Learned estimates of DFT results (not simulated directly):

ML-r2SCAN+rVV10 predicts that IrOF2 (C2/m) has a heat of formation of -1.3 eV atom⁻¹.
ML-DFT-r2SCAN predicts that cubic Sc$_4$CS$_3$ (I$\bar{4}$3m, cubic) has a heat of formation of -1.8 eV atom⁻¹.
ML-r2SCAN+U gives GaTi3O6 (Pm) a heat of formation of -2.9 eV atom⁻¹.
ML-r2SCAN+rVV10 predicts that rhombohedral CdIn$_5$As$_2$P$_3$Se (R3m, rhombohedral) has a heat of formation of -0.4 eV atom⁻¹.